These calculated values have been blurred a little, so none is exact

With approximate HSE06, we obtain for a vacancy of O next to interstitial H in HfZrO4 [Pc] (an ordered alloy) a transition level above valence band (-1/-2) of 5.54 eV.
With approximate HSE06, we obtain for F migration by the interstitial mechanism in Y2O3 [Ia-3] (bixbyite, charge -1) a migration barrier (in all three dimensions) of 2.11 eV.
With approximate HSE06, we obtain for Be on Al's site next to a vacancy of Al in zinc-blende AlAs [F-43m] (remark: Be_Al–v_Al can rearrange into a lower defect) a transition level above valence band (-3/-4) of 2.28 eV.
With approximate HSE06, we obtain for La substituting for Hf paired with a vacancy on the O sublattice (La$_{\mathrm{Hf}}$–V$_{\mathrm{O}}$) in ferroelectric orthorhombic HfO$_{2}$ a transition level above valence band (+2/+1) of 0.49 eV.
With approximate HSE06, we obtain for Si substituting for Ga paired with Zn substituting for Ga (Si$_{\mathrm{Ga}}$–Zn$_{\mathrm{Ga}}$) in GaN a binding energy (positive if they attract) (between neutral defects) of 3.66 eV.
Calculations on Hf substituting for Al paired with Y substituting for Al (Hf$_{\mathrm{Al}}$–Y$_{\mathrm{Al}}$) in AlN with approximate HSE06 yield a binding energy (positive if they attract) (Hf_Al(+1) + Y_Al(0) → Hf_Al–Y_Al(+1)) of 0.14 eV.
Calculations on Cu migration by the vacancy mechanism in CaF2 [Fm-3m] (fluorite-type, on Ca's site, paired with a vacancy of Ca, charge -2, unpaired electrons: 1) with approximate r2SCAN yield a migration barrier (in all three dimensions) of 1.47 eV.
Calculations on F on O's site next to Sn on In's site in bixbyite In2O3 [Ia-3] with approximate HSE06 yield a binding energy (positive if they attract) (between neutral defects) of -0.97 eV.
Calculations on migration of the Hf interstitial in YF$_{3}$ [Pnma, #62] (orthorhombic, doubly positive) with approximate r2SCAN (remark: At the highest saddle the closed shell isn't the lowest electronic state) yield a migration barrier (along [0 1 0]) of 1.65 eV.
With approximate HSE06, we obtain for the H interstitial (H$_{\mathrm{i}}$) in c-BN a transition level above valence band (+1/0) of 3.91 eV.
Calculations on P substituting for Si paired with a vacancy on the Si sublattice (P$_{\mathrm{Si}}$–V$_{\mathrm{Si}}$) in 3C-SiC [F$\bar{4}$3m, #216] with approximate HSE06 (remark: P_Si–v_Si can rearrange into a lower defect; v_Si can rearrange into a lower defect) yield a binding energy (positive if they attract) (Fermi level at the conduction band's bottom) of 0.93 eV.
With approximate r2SCAN, we obtain for migration of the F interstitial in WSe$_{2}$ [P6$_{3}$/mmc, #194] (bulk 2H, singly negative) (remark: r2SCAN's barrier changed by -0.10 eV from the smaller supercell to the larger, so it may not be converged in the cell's size) a migration barrier (within the (0 0 1) plane) of 1.16 eV.
With approximate HSE06, we obtain for La substituting for Al paired with Y substituting for Al (La$_{\mathrm{Al}}$–Y$_{\mathrm{Al}}$) in alpha-Al$_{2}$O$_{3}$ [R$\bar{3}$c, #167] a transition level above valence band (+1/0) of 0.63 eV.
Calculations on migration of the W interstitial in Si (net charge 0) with approximate HSE06 (remark: At the highest saddle the closed shell isn't the lowest electronic state; If the spin changes on the way, to 2 unpaired electrons, the barrier in r2SCAN could be as low as 2.33 eV; If the spin changes on the way, to 2 unpaired electrons, the barrier in HSE06 could be as low as 2.27 eV; If the spin changes on the way, to 4 unpaired electrons, the barrier in r2SCAN in the smaller cell could be as low as 2.49 eV) yield a migration barrier (in all three dimensions) of 2.95 eV.
With approximate HSE06, we obtain for In substituting for Sn paired with Sb substituting for Sn (In$_{\mathrm{Sn}}$–Sb$_{\mathrm{Sn}}$) in tetragonal rutile SnO$_{2}$ a binding energy (positive if they attract) (Fermi level at mid-gap) of 0.84 eV.
With approximate HSE06, we obtain for N substituting for O paired with Sr substituting for Zr (N$_{\mathrm{O}}$–Sr$_{\mathrm{Zr}}$) in monoclinic ZrO$_{2}$ (remark: N_O–Sr_Zr(+5) may not be converged; the host may rearrange around Sr_Zr(+2)) a binding energy (positive if they attract) (Fermi level at the host's own trapped hole's level) of 1 eV.
With approximate HSE06, we obtain for Fe on Ga's site next to In on Ga's site in beta-Ga2O3 [C2/m] a binding energy (positive if they attract) (Fermi level at the conduction band's bottom) of -0.16 eV.
With approximate r2SCAN, we obtain for migration of the W interstitial in Cu$_{2}$O [Pn$\bar{3}$m, #224] (cuprite, doubly positive) (remark: At the lowest form or the saddle a carrier is only weakly bound, and spreads over much of the supercell; The lowest form's or the saddle's largest moves, in the smaller cell and then in HSE06, add up to over 0.8 Å, so HSE06's value is less sure) a migration barrier (in all three dimensions) of 1.43 eV.
Calculations on P substituting for Si paired with S substituting for O (P$_{\mathrm{Si}}$–S$_{\mathrm{O}}$) in quartz (SiO$_{2}$) [P3$_{2}$21, #154] with approximate HSE06 yield a binding energy (positive if they attract) (P_Si(+1) + S_O(0) → P_Si–S_O(+1)) of 0.16 eV.
With approximate HSE06, we obtain for migration of the Hf interstitial in MgO (doubly positive, unpaired electrons: 2) (remark: If the spin changes on the way, to 0 unpaired electrons, the barrier in r2SCAN could be as low as 0.82 eV; If the spin changes on the way, to 0 unpaired electrons, the barrier in HSE06 could be as low as 0.78 eV) a migration barrier (in all three dimensions) of 2.03 eV.
Calculations on migration of the Ta interstitial in ZnO (triply positive) with approximate r2SCAN (remark: In r2SCAN a form with the displaced host atom further from the guest, or the host further rearranged, lies up to 0.6 eV below the lowest compact form; In r2SCAN, at the highest saddle, a mostly filled level lies 0.18 eV above the host's conduction edge, so with that method's gap the defect may not hold this charge there) yield a migration barrier (within the (0 0 1) plane) of 1.26 eV.
Calculations on P substituting for Si (P$_{\mathrm{Si}}$) in β-Si$_{3}$N$_{4}$ [P6$_{3}$/m, #176] with approximate HSE06 (remark: some electrons of P_Si(-3) may be the host's own) yield a transition level above valence band (-1/-3) of 5.14 eV.
With approximate HSE06, we obtain for Ni migration by the interstitial mechanism in BeO [P63mc] (wurtzite, charge 0) a migration barrier (within the (0 0 1) plane) of 0.99 eV.
Calculations on Ti on Hf's site next to interstitial H in HfSiO4 [I41/amd] with approximate HSE06 yield a binding energy (positive if they attract) (Ti_Hf(-2) + H_i(-1) → Ti_Hf–H_i(-3)) of -0.77 eV.
With approximate HSE06, we obtain for Ag substituting for Zn paired with the H interstitial (Ag$_{\mathrm{Zn}}$–H$_{\mathrm{i}}$) in zinc-blende ZnS [F$\bar{4}$3m, #216] a transition level above valence band (0/-2) of 2.52 eV.
With approximate HSE06, we obtain for Mg substituting for Ga paired with a vacancy on the As sublattice (Mg$_{\mathrm{Ga}}$–V$_{\mathrm{As}}$) in GaAs (remark: v_As can rearrange into a lower defect) a binding energy (positive if they attract) (Mg_Ga(-1) + v_As(-1) → Mg_Ga–v_As(-2)) of 0.2 eV.
With approximate HSE06, we obtain for C substituting for N paired with a vacancy on the O sublattice (C$_{\mathrm{N}}$–V$_{\mathrm{O}}$) in sinoite (Si$_{2}$N$_{2}$O) a binding energy (positive if they attract) (C_N(-1) + v_O(0) → C_N–v_O(-1)) of 0.29 eV.
Calculations on F substituting for O paired with N substituting for O (F$_{\mathrm{O}}$–N$_{\mathrm{O}}$) in C-type Sc$_{2}$O$_{3}$ with approximate HSE06 yield a binding energy (positive if they attract) (F_O(+1) + N_O(0) → F_O–N_O(+1)) of -0.03 eV.
With approximate HSE06, we obtain for C substituting for S paired with O substituting for S (C$_{\mathrm{S}}$–O$_{\mathrm{S}}$) in 2H-WS$_{2}$ [P6$_{3}$/mmc, #194] (remark: C_S–O_S(-1) has its parts in two layers) a transition level above valence band (-1/-2) of 1.75 eV.
Calculations on Co migration by the interstitial mechanism in TiO2 [I41/amd] (anatase, charge +3, unpaired electrons: 2) with approximate r2SCAN yield a migration barrier (in all three dimensions) of 0.62 eV.
Calculations on migration of the Ru interstitial in C [Fd$\bar{3}$m, #227] (diamond-cubic, net charge 0, unpaired electrons: 2) with approximate r2SCAN (remark: If the spin changes on the way, to 0 unpaired electrons, the barrier in r2SCAN could be as low as 4.01 eV; If the spin changes on the way, to 0 unpaired electrons, the barrier in HSE06 could be as low as 3.85 eV) yield a migration barrier (in all three dimensions) of 4.06 eV.
Calculations on Be substituting for In paired with Sn substituting for In (Be$_{\mathrm{In}}$–Sn$_{\mathrm{In}}$) in InP with approximate HSE06 yield a binding energy (positive if they attract) (Be_In(-1) + Sn_In(+1) → Be_In–Sn_In(0)) of 0.45 eV.